# Predictions of a model fitted to DFT for known or invented materials

ML-r2SCAN + spin-orbit coupling run on Ga2PoO4Se in P4/mmm, tetragonal finished: linear spin-splitting coefficient for holes = 0.000 eV Å
ML-r2SCAN + spin-orbit coupling run on rubidium aluminum hydride Rb3Al2H9 in P6_3/mmc, hexagonal finished: linear spin-splitting coefficient for holes = 0.000 eV Å
ML-r2SCAN + spin-orbit coupling run on NaH in Fm-3m finished: linear spin-splitting coefficient for holes = 0.000 eV Å
ML-r2SCAN + spin-orbit coupling run on rubidium copper hydride RbCuH2 in I4/mcm, tetragonal finished: linear spin-splitting coefficient for holes = 0.000 eV Å
ML-r2SCAN + spin-orbit coupling run on K4Zn3PbF12 in Im-3m finished: linear spin-splitting coefficient for holes = 0.000 eV Å
ML-r2SCAN + spin-orbit coupling run on AuGe2O3(BO3) in P31m, trigonal finished: linear spin-splitting coefficient for holes = 0.129 eV Å
ML-r2SCAN + spin-orbit coupling run on K2NaGaBr4Cl2 in P2_1/c, monoclinic finished: linear spin-splitting coefficient for holes = 0.000 eV Å
ML-r2SCAN + spin-orbit coupling run on C6H14O4N4S in C2/c, monoclinic finished: linear spin-splitting coefficient for holes = 0.000 eV Å